Estimated by a model fitted to DFT

A Nb atom occupying a B lattice site adjacent to an interstitial H atom (Nb_B–Hᵢ) in cubic boron monoarsenide [#216] was studied in surrogate hybrid DFT (HSE06) (remark: shallow levels aren't counted), where its (0/-1) defect level above the top of the valence band equals 1.69 eV.
Within surrogate hybrid DFT (HSE06), a Cl atom occupying an O lattice site adjacent to a Ga atom occupying an O lattice site (ClO–GaO) in orthorhombic disilicon dinitride oxide [#36] is found to have a binding energy (Cl_O′ + Ga_O′′ -> (Cl_O–Ga_O)′′′, energy released on pairing) of -0.15 eV.
Within ML-estimated hybrid DFT (HSE06), an Al atom occupying a Si lattice site adjacent to a Fe atom occupying a Si lattice site (AlSi–FeSi) in alpha-quartz silicon(IV) oxide is found to have a binding energy (n-type limit, EF = Ec, energy released on pairing) of -1.15 eV.
Within surrogate hybrid DFT (HSE06), C on O's site next to F on O's site in α-SnO [P4/nmm] is found to have a binding energy (C_O× + F_O• -> (C_O–F_O)•, energy released on pairing) of 0.11 eV.
Diffusion of interstitial Mo in wurtzite aluminium nitride (charge state 0) was studied in surrogate hybrid DFT (HSE06), where its migration barrier equals 2.3 eV.
A Na atom occupying an In lattice site adjacent to a Sc atom occupying an In lattice site (NaIn–ScIn) in CuAu-type GaInAs₂ (atomically ordered alloy) was studied in estimated hybrid DFT (HSE06) (remark: shallow levels aren't counted), where its (-1/-2) defect level above the top of the valence band equals 0.21 eV.
A P atom occupying an O lattice site adjacent to an In vacancy (PO–VIn) in c-diindium trioxide was studied in ML-predicted hybrid DFT (HSE06), where its binding energy (P_O× + V_In× -> (P_O–V_In)×, energy released on pairing) equals 5.34 eV.
P on Te's site next to interstitial Co in zinc-blende CdTe [F-43m] was studied in surrogate hybrid DFT (HSE06), where its binding energy (P_Te′ + Coᵢ• -> (P_Te–Coᵢ)×, energy released on pairing) equals 0.58 eV.
Within surrogate hybrid DFT (HSE06), Ca on Zr's site next to Sr on Zr's site in HfZrO4 [Pc] (an ordered alloy) (remark: shallow levels aren't counted) is found to have a (0/-2) defect level below the bottom of the conduction band of 4.26 eV.
Within ML-predicted hybrid DFT (HSE06), a Na atom occupying a La lattice site adjacent to a Nb atom occupying an Al lattice site (NaLa–NbAl) in rhombohedral perovskite lanthanum aluminium oxide is found to have a binding energy (Na_La× + Nb_Al•• -> (Na_La–Nb_Al)••, energy released on pairing) of 0.31 eV.
A B atom occupying a Si lattice site adjacent to a Bi atom occupying a C lattice site (BSi–BiC) in 3C-carborundum was studied in estimated hybrid DFT (HSE06), where its binding energy (B_Si× + Bi_C• -> (B_Si–Bi_C)•, energy released on pairing) equals 2.49 eV.
An Al atom occupying a La lattice site adjacent to an interstitial Be atom (Al_La–Beᵢ) in A-type lanthanum sesquioxide was studied in surrogate hybrid DFT (HSE06), where its binding energy (Al_La× + Beᵢ•• -> (Al_La–Beᵢ)••, energy released on pairing) equals 0.79 eV.
A Mg atom occupying a Si lattice site adjacent to a Sn atom occupying a Si lattice site (MgSi–SnSi) in beta-trisilicon tetranitride was studied in ML-hybrid DFT (HSE06) (remark: shallow levels aren't counted), where its (-1/-2) defect level above the top of the valence band equals 1.56 eV.
A Hf vacancy adjacent to an interstitial Fe atom (V_Hf–Feᵢ) in monoclinic hafnium(IV) oxide was studied in ML-predicted hybrid DFT (HSE06), where its binding energy (V_Hf′′′ + Feᵢ•• -> (V_Hf–Feᵢ)′, energy released on pairing) equals 5.21 eV.
N on O's site next to Ti on Ge's site in rutile GeO2 [P42/mnm] was studied in surrogate hybrid DFT (HSE06), where its binding energy (N_O••••• + Ti_Ge× -> (N_O–Ti_Ge)•••••, energy released on pairing) equals 0.2 eV.
Within ML-predicted hybrid DFT (HSE06), a Ba atom occupying an Al lattice site adjacent to a C atom occupying an O lattice site (BaAl–CO) in sapphire (aluminum(III) oxide) (remark: shallow levels aren't counted) is found to have a (-1/-2) defect level below the bottom of the conduction band of 2.69 eV.
Within surrogate hybrid DFT (HSE06), an As atom occupying a Sc lattice site adjacent to a Zr atom occupying a Sc lattice site (AsSc–ZrSc) in cubic scandium sesquioxide [#206] (remark: shallow levels aren't counted) is found to have a (-1/-3) defect level above the top of the valence band of 5.22 eV.
Diffusion of interstitial Ta in zinc-blende gallium monoarsenide (charge state +2) was studied in ML-hybrid DFT (HSE06), where its migration barrier equals 1.88 eV.
Within estimated hybrid DFT (HSE06), Al on Ti's site next to interstitial Cr in rutile TiO2 [P42/mnm] is found to have a binding energy (Al_Ti′ + Crᵢ•• -> (Al_Ti–Crᵢ)•, energy released on pairing) of 0.39 eV.
Within ML-predicted hybrid DFT (HSE06), an O atom occupying a P lattice site adjacent to a Sc atom occupying an In lattice site (OP–ScIn) in cubic indium monophosphide [#216] is found to have a binding energy (O_P× + Sc_In× -> (O_P–Sc_In)×, energy released on pairing) of 0.4 eV.
An interstitial Cu atom adjacent to an interstitial Li atom (Cuᵢ–Liᵢ) in diamond-cubic germanium was studied in surrogate hybrid DFT (HSE06), where its binding energy (neutral defects, energy released on pairing) equals 0.08 eV.
Within ML-hybrid DFT (HSE06), a Cd atom occupying a Zr lattice site adjacent to a Sr atom occupying a Zr lattice site (CdZr–SrZr) in monoclinic zirconium(IV) oxide [#14] is found to have a binding energy (EF = Ev + Eg/2, energy released on pairing) of -0.55 eV.
Within ML-hybrid DFT (HSE06), a Na atom occupying a Ga lattice site adjacent to an O atom occupying a N lattice site (NaGa–ON) in wurtzite gallium mononitride is found to have a binding energy (Na_Ga× + O_N• -> (Na_Ga–O_N)•, energy released on pairing) of 1.04 eV.
Substitutional S adjacent to an interstitial Mn atom (S_C–Mnᵢ) in cubic carbon [#227] was studied in ML-estimated hybrid DFT (HSE06), where its binding energy (S_C•• + Mnᵢ• -> (S_C–Mnᵢ)•••, energy released on pairing) equals -1.66 eV.